| Formula | Symmetry | Functional | Density of states at the Fermi energy including spin-orbit interaction [per eV per atom] |
|---|---|---|---|
| VMo₂Si | Cmcm | ML-r2SCAN meta-GGA | 0.574 |